Gd3Mg3Ir2Cu (P-62m) was studied in ML-DFT-r2SCAN, where its v_l equals 3.85 km s⁻¹.

Within ML-r2SCAN+U, SnFe2Ti2(PO4)6 (C2) is found to have an elastic modulus c44 of 59.3 GPa.